Neural-network predictions for real and hypothetical materials (not calculations):

We ran ML-r²SCAN on Si2Sm3Zn2 [C2/m, #12] (remark: 4f levels left out) and found that its estimated band gap is 0.00 eV.

We ran ML-r2SCAN+rVV10 on NpRb3Se6Sr2 [C2/m, #12] and found that its estimated band gap is 0.63 eV.

When CuHf4InNi4Rh3Zr3 [I4/mmm, #139] is calculated with ML-r²SCAN, the estimated band gap is 0.00 eV.

When CeP2Se6Tl [P2_1/c, #14] is calculated with ML-r2SCAN+rVV10, the estimated band gap is 0.87 eV.

We ran ML-r²SCAN on TaNi6Be [Fm-3m] and found that its estimated band gap is 0.00 eV.

When VNiP3O10 [C2221] is calculated with ML-r2SCAN+U, the estimated band gap is 1.45 eV.

When Sc16Co3AgTeSe3 [Pmmn] is calculated with ML-r²SCAN, the estimated band gap is 0.00 eV.

When Ti3Ga3Al2 [Pmmm] is calculated with ML-r²SCAN, the estimated band gap is 0.00 eV.